Machine-learning estimates, not calculations

With ML-r2SCAN+rVV10, we obtain for HfGe2(021) (Cmcm) on a TiO2(101) (I4_1/amd) substrate (remark: this method failed a lab check: work of separation) a work of interfacial separation of 0.58 J m-2. Calculations on I4/mmm In(001) on Fd-3m LaNi2(100) with ML-r2SCAN+rVV10 yield a work of interfacial separation of 2.34 J m-2. With ML-r2SCAN+rVV10, we obtain for Pm-3n Mo3Si(110) on F-43m VFeSb(110) (remark: this method failed a lab check: work of separation) a work of interfacial separation of 4.2 J m-2. Calculations on CuAlTe2(001) (I-42d) on a ZnTe(100) (F-43m) substrate with ML-r2SCAN+rVV10 yield a work of interfacial separation of 2.09 J m-2. Calculations on Ta2Si(211) (I4/mcm) on a La2O2S(01-11) (P-3m1) substrate with ML-r2SCAN+rVV10 (remark: this method failed a lab check: work of separation) yield a work of interfacial separation of 1.36 J m-2. Calculations on TiB2(10-11) (P6/mmm) on a GaSb(111)A (F-43m) substrate with ML-r2SCAN+rVV10 (remark: this method failed a lab check: work of separation) yield a work of interfacial separation of 1.63 J m-2. With ML-r2SCAN+rVV10, we obtain for ErAs(100) (Fm-3m) on a Li2O(111) (Fm-3m) substrate (remark: this method failed a lab check: work of separation) a work of interfacial separation of 0.55 J m-2. Calculations on Pd7Se2(001) (P2_1/c) on a LaScO3(100) (Pnma) substrate with ML-r2SCAN+rVV10 (remark: this method failed a lab check: work of separation) yield a work of interfacial separation of 1.25 J m-2. Calculations on Cmce KO(010) on Pm-3m Ca3PN(100) with ML-r2SCAN+rVV10 yield a work of interfacial separation of 0.83 J m-2. With ML-r2SCAN+rVV10, we obtain for P4/nmm Bi2OS2(001) on I4mm Pb2ZrTiO6(100) [perovskite (110)] a work of interfacial separation of 0.74 J m-2. With ML-r2SCAN+rVV10, we obtain for MnO2(101) (P4_2/mnm) on a BiNbO4(110) (Pnna) substrate a work of interfacial separation of 1.65 J m-2. With ML-r2SCAN+rVV10, we obtain for I-42d CuGaS2(110) on F-43m ScAuSn(110) a work of interfacial separation of 1.29 J m-2. With ML-r2SCAN+rVV10, we obtain for Cmcm ZrSi(010) on P63/mmc ZrNi3(0001) a work of interfacial separation of 3.63 J m-2. Calculations on I4/mmm Y2BiO2(001) on I41/amd TiO2(112) with ML-r2SCAN+rVV10 (remark: this method failed a lab check: work of separation) yield a work of interfacial separation of 2.43 J m-2. With ML-r2SCAN+rVV10, we obtain for Fm-3m Pd(110) on Pm-3m HfIr3(111) a work of interfacial separation of 4.07 J m-2. Calculations on PtAs2(110) (Pa-3) on a HfS3(001) (P2_1/m) substrate with ML-r2SCAN+rVV10 yield a work of interfacial separation of 0.4 J m-2. Calculations on Sc(0001) on YB2(10−11) (aluminium diboride structure) with ML-r2SCAN+rVV10 (remark: this method has passed no lab check, and failed one on pairs that react) yield a work of separation (WoS) of 2.73 J m-2. With ML-r2SCAN+rVV10, we obtain for Ir(100) (Fm-3m) on a Nb2Se(001) (C2/m) substrate a work of interfacial separation of 2.96 J m-2. Calculations on Pt3Si(10-1) (C2/m) on a Ca3PN(110) (Pm-3m) substrate with ML-r2SCAN+rVV10 (remark: this method failed a lab check: work of separation) yield a work of interfacial separation of 1.81 J m-2. With ML-r2SCAN+rVV10, we obtain for AlAs(100) (F-43m) on a RuS2(100) (Pa-3) substrate a work of interfacial separation of 1.75 J m-2. With ML-r2SCAN+rVV10, we obtain for Ru(10-10) (P6_3/mmc) on a TiAl(110) (P4/mmm) substrate a work of interfacial separation of 5.07 J m-2. Calculations on ScGe2(010) (Cmcm) on a Nb5Se4(110) (I4/m) substrate with ML-r2SCAN+rVV10 yield a work of interfacial separation of 1.47 J m-2. With ML-r2SCAN+rVV10, we obtain for AgMg(110)/Nb2O5(110) (B-type pentoxide type) (remark: this method failed a lab check: a work of adhesion's change between two substrates) a work of separation (WoS) of 1.45 J m-2. Calculations on SrMg2As2(0001) (P-3m1) on a GaSb(111)A (F-43m) substrate with ML-r2SCAN+rVV10 yield a work of interfacial separation of 0.92 J m-2.